Surrogate-model predictions

LiTl(100) (Pm-3m) on a thorium mononitride (111) (Fm-3m) substrate by estimated r2SCAN+rVV10 -> work of separation W_sep 1.93 J/m²